Calculated results with some random noise added

monoclinic HfO2, S replacing an O atom paired with a Sn_Hf substitution / approximate HSE06 (remark: a level of S_O–Sn_Hf may be missing) / transition level above valence band (+4/+2): 1.15 eV
Hf0.5Zr0.5O2 in hafnia's polar orthorhombic form, with Hf and Zr in alternate (001) planes, La substituting for Hf with La substituting for Hf as its nearest neighbour / approximate HSE06 (remark: the host may rearrange around La_Hf–La_Hf(0); La_Hf–La_Hf(-2) can rearrange into a lower defect; La_Hf–La_Hf can rearrange into a lower defect) / transition level above valence band (0/-2): 1.23 eV